According to ML-r2SCAN, a (110) slab of Sc6ReN8 (Fm-3m) has a surface energy γ of 1.81 J/m^2.
According to ML-r2SCAN+rVV10, a (11-20) slab of CdIn4Sb4Se (R3m) has a surface energy γ of 0.50 J/m^2.